Surrogate-model predictions

SiC, vacancy-assisted Zn on C sites (with V_C) with charge 0, 3C by estimated HSE06 → diffusion barrier 5.75 eV
zinc-blende GaP, complex of Sr in place of one Ga atom and Te replacing a P atom by ML-estimated HSE06 → binding energy (positive if they attract) (between neutral defects) 2.45 eV
Si-I, S_Si-Cu_i complex by ML-estimated HSE06 → binding energy of the complex formed via S_Si(0) + Cu_i(0) → S_Si–Cu_i(0) 1.14 eV
alpha-Al2O3, complex of Sn in place of one Al atom and an extra, interstitial O atom by ML-HSE06 (remark: shallow levels aren't counted) → thermodynamic charge transition level (+2/+1) from the valence band 0.89 eV